Approximate values from a learned model for possibly hypothetical materials (not simulated directly).

crystal & theory & remark & work of interfacial separation [J m⁻²] \\
\hline
LaGa2(10-11) [P6/mmm] deposited on Nb4O5(100) [P42/nmc] & ML-r²SCAN+rVV10 & this method failed a lab check & 2.6 \\